Learned estimates of DFT results for real and hypothetical materials (not calculations).

bcc Li(110)/MgPt(110) (Pm-3m) junction, lattice match 2 by ML-r2SCAN+rVV10 -> contact potential -1.09 eV
trigonal Sc2C(0001)/hexagonal ScB2(10-11) junction, lattice match 4 by ML-r2SCAN+rVV10 -> contact potential 0.34 eV
C2/m Sr2Ru3O10(10-1) on Fm-3m TaN(100) by ML-r2SCAN+rVV10 -> contact potential 2.29 eV
tetragonal VNi3(112)/tetragonal TaP(101) junction by ML-r2SCAN+rVV10 -> contact potential 0.38 eV
tetragonal Mo3B2(100)/orthorhombic Cu3Sn(001) junction by ML-r2SCAN+rVV10 -> contact potential -0.31 eV
Cu3Au-type PaIr3(111)/hexagonal WC(10-10) junction by ML-r2SCAN+rVV10 -> contact potential -1.02 eV
bcc Li(100)/tetragonal MnPd(110) junction by ML-r2SCAN+rVV10 -> contact potential -1.28 eV
tetragonal WB(112)/δ-Ni2Si(101) junction by ML-r2SCAN+rVV10 -> contact potential -0.24 eV
Pm-3m PdCu3(100) on Fm-3m TiC(100), fit 2 by ML-r2SCAN+rVV10 -> contact potential 0.20 eV
I4/mmm MoSi2(001) on Fm-3m Pd(111) by ML-r2SCAN+rVV10 -> contact potential -0.74 eV
tetragonal WSi2(101)/monoclinic TaAs2(10-1) junction, lattice match 2 by ML-r2SCAN+rVV10 -> contact potential 0.07 eV
cubic ZrN(100)/hcp Lu(10-11) junction by ML-r2SCAN+rVV10 -> contact potential -1.25 eV
α-Pa(110)/monoclinic Nb2Se(001) junction by ML-r2SCAN+rVV10 -> contact potential -0.03 eV
trigonal Ti2O(0001)/cubic PtAl(111) junction, lattice match 4 by ML-r2SCAN+rVV10 -> contact potential -0.03 eV
hexagonal AuSn(10-11)/tetragonal TiAl(101) junction, lattice match 2 by ML-r2SCAN+rVV10 -> contact potential 0.12 eV
cubic Ir(110)/hexagonal Pt2Ge3(0001) junction by ML-r2SCAN+rVV10 -> contact potential 0.64 eV
tetragonal YSi2(001)/rutile IrO2(110) junction by ML-r2SCAN+rVV10 -> contact potential -1.57 eV
P21/m ZrTe3(001) on P6/mmm NbAu2(10-10) by ML-r2SCAN+rVV10 -> contact potential 0.71 eV
I4/mmm MoSi2(001) on P63/mmc Ru(10-11) by ML-r2SCAN+rVV10 -> contact potential -0.46 eV
orthorhombic PtGe2(101)/orthorhombic TiSi(001) junction by ML-r2SCAN+rVV10 -> contact potential 0.69 eV
Fm-3m NdS(100) on P63/mmc Ru(10-11), fit 4 by ML-r2SCAN+rVV10 -> contact potential -2.79 eV
Im-3m Ir3Ge7(100) on I4/m Nb5Se4(110) by ML-r2SCAN+rVV10 -> contact potential 0.84 eV
tetragonal ZrH2(101)/fcc Ru(100) junction by ML-r2SCAN+rVV10 -> contact potential -1.27 eV
Pm-3m YZn(100) on Fm-3m Cu(110), fit 4 by ML-r2SCAN+rVV10 -> contact potential -0.67 eV